compound & space group & theory & long-wavelength refractive-index anisotropy \\
\hline
Ba3Sb2 (tribarium diantimonide) & I422 & ML-r²SCAN+rVV10 shifted to the HSE06 gap & 0.08 \\
Cd3TeS2 & Fdd2 & ML-r²SCAN+rVV10 shifted to the HSE06 gap & 0.008 \\
Ba4FeTaO8 & Cmmm & ML-r²SCAN+U shifted to the HSE06 gap & 0.021 \\
Rb4MgZnSb2F14 & P2/c & ML-r²SCAN shifted to the HSE06 gap & 0.03 \\
Zr3Tl4PbSe8Br4 & Pm & ML-r²SCAN+rVV10 shifted to the HSE06 gap & 0.20 \\
Na2Mo2YS6 & C2/m & ML-r²SCAN shifted to the HSE06 gap & 1.1 \\
Mg2PaPdAuSe5 & Pm & ML-r²SCAN shifted to the HSE06 gap & 0.5 \\
SrSe3 & P-421m & ML-r²SCAN shifted to the HSE06 gap & 0.10 \\